Learned estimates of DFT results for possibly hypothetical materials (not simulated directly):

formula	symmetry	functional	Drude plasma frequency [eV]
RhMn2B	Pmm2	ML-r2SCAN	2.77
Au3Ra6O	Cm	ML-r2SCAN	1.44
Al6SbTe2Ru3	P2/m	ML-r2SCAN	2.92
ScTaTi	Cmcm	ML-r2SCAN	3.14